# Learned estimates of DFT results for known or invented materials (not first-principles results)

| Compound | Symmetry | Theory | Color coordinate L* |
|---|---|---|---|
| Mo2TiTe6 | C2/m | ML-r²SCAN+rVV10 | 70 |
| Ti14V2In8CN7 | P4mm | ML-r2SCAN | 77 |
| ReBe2B6 | Pbam | ML-r2SCAN | 69 |
| Sc5SiS5 | C2/m | ML-r2SCAN | 61 |
| SnAu2Tb2 | P42/mnm | ML-r2SCAN | 81 |
| In3Au2NiLa3 | P-62m | ML-r2SCAN | 79 |
| SiCoP2 | P21/m | ML-r2SCAN | 71 |
| AuRuLa2 | Amm2 | ML-r2SCAN | 80 |
| Sc5GeB2 | I4/mcm | ML-r2SCAN | 73 |
| AgNbHf2 | R3m | ML-r2SCAN | 80 |
| Ca4ScY | P4/mmm | ML-r2SCAN | 82 |
| Zr3Hf4 | P63/m | ML-r2SCAN | 82 |